Estimates, from a fitted model

# ML-estimated bulk modulus [gigapascals]; ML-estimated melting point [kelvin]; ML-estimated θ_D [K]
Ti2AlC0.3N0.7, 166, 2312, 719
RuC2, 318, 2015, 732
MgPd3Se7, 47.4, 983, 212
In5Sb2As3Se15, 29.2, 858, 174
LaPdAs, 89, 1690, 254
LiBiH4, 17.5, 461, 214
GdZn0.94Ga0.06, 55, 1244, 233
CrAu2, 134, 1527, 213
Ce2YSi6N11, 177, 2304, 655
Ba2C3, 36.2, 1439, 194
Nd5Lu3O12, 148, 2439, 376
Si3Mn2, 159, 1512, 730
Al3As14, 48.3, 942, 290
K2AlB2N2Cl5, 17.9, 683, 244
Li2MgO8P2Sr (P21/c), 87, 1441, 575
Mn2N, 144, 1545, 493
AsS0.98Se0.02, 11.1, 587, 171
Nb2Ge, 184, 2414, 424
NaBi5O8, 46.7, 1095, 227
NaSb12Rh4, 93, 1192, 248
Co0.5Fe1.5S3O19.75H15.5, 29.3, 549, 393
B6S, 180, 2425, 1210
HfGe0.97La0.03O4, 239, 1974, 530
BaSc3F11, 65, 1190, 398